Rough figures, taken from calculations and perturbed at random.

For the Φ<sub>Bp</sub> for the Sc<sub>3</sub>Si<sub>5</sub>/Si(111) interface, with Al segregation (remark: this method failed its lab check), the approximate r²SCAN with HSE06 band edges value is about 0.54 eV.
Going by approximate r²SCAN with HSE06 band edges, the Φ<sub>Bp</sub> for the amorphous Al<sub>2</sub>O<sub>3</sub>/crystalline ScTaC<sub>2</sub> interface, interfacial oxygen 2 nm⁻² (remark: a learned potential made the glass; doubtful) should be about 4.13 eV.
Checked the approximate r²SCAN with hybrid band edges valence band offset (hole barrier) for an amorphous Zr<sub>0.9</sub>Sr<sub>0.1</sub>O<sub>1.9</sub>/monolayer MoTe<sub>2</sub> gate stack (remark: a learned potential made the glass; this method failed its lab check) and got 2.28 eV.
With approximate r²SCAN with HSE06 band edges, the Φ<sub>Bp</sub> for the NbPtSi/Si(110) interface (remark: this method failed its lab check) is 0.15 eV.
